Machine-learning estimates, not calculations

Q: What does ML-estimated HSE06 give for a single Y atom replacing Hf with substitutional Be on the Hf site as its nearest neighbour in HfO2 (Pca21)?
A: The binding energy evaluated at mid-gap is -0.04 eV.

Q: What does estimated HSE06 give for Ag on the Si site next to In on the Si site in silicon?
A: The energy released by the reaction Ag_Si(+1) + In_Si(-1) → Ag_Si–In_Si(0) is 1.37 eV.